Output of a DFT surrogate for real and hypothetical materials:

With ML-r2SCAN+rVV10, we obtain for Rb2NbICl5 (I4mm) an average electron effective mass of 2.13 m₀.
With ML-r2SCAN+rVV10, we obtain for monoclinic ScGaBr4 (C2/m) an average electron effective mass of 1.57 m₀.
With ML-r2SCAN, we obtain for orthorhombic NaBaGeTaO6 (Pmn2_1) an average electron effective mass of 0.75 m₀.
Calculations on monoclinic Rb16NaAu3Cl12 (Cm) with ML-r2SCAN+rVV10 yield an average electron effective mass of 1.01 m₀.
Calculations on hexagonal Cs3GdGe2O7 (P6_3/mmc) with ML-r2SCAN yield an average electron effective mass of 0.47 m₀.
Calculations on orthorhombic KBa8NaO10 (Pca2_1) with ML-r2SCAN+rVV10 yield an average electron effective mass of 1.41 m₀.
Calculations on triclinic C10H10Cl2P2Ge (P-1) with ML-r2SCAN+rVV10 yield an average electron effective mass of 3.3 m₀.
Calculations on triclinic RhPS4 (P-1) with ML-r2SCAN+rVV10 yield an average electron effective mass of 1.26 m₀.
Calculations on trigonal CsCaInBr6 (P312) with ML-r2SCAN+rVV10 yield an average electron effective mass of 0.93 m₀.
Calculations on monoclinic YZn2Cr2Ga4As3O21 (P2_1) with ML-HSE06 with spin-orbit coupling where it matters, over all directions yield an average electron effective mass of 7.1 m₀.
Calculations on triclinic Cs8Cd3TeSe12 (P-1) with ML-r2SCAN+rVV10 yield an average electron effective mass of 1.48 m₀.
With ML-r2SCAN, we obtain for tetragonal SrCuMo2Pt2O12 (P4/mnc) an average electron effective mass of 2.53 m₀.
With ML-r2SCAN, we obtain for monoclinic Ca2PtTiO6 (P2_1/c) an average electron effective mass of 0.61 m₀.
Calculations on monoclinic NbCr2SbPt2O12 (P2_1) with ML-r2SCAN+U yield an average electron effective mass of 1.54 m₀.
With ML-r2SCAN, we obtain for Th2AsON (P3m1) an average electron effective mass of 0.70 m₀.
With ML-r2SCAN, we obtain for MgIn2GeN4 (Pmn21) an average electron effective mass of 0.164 m₀.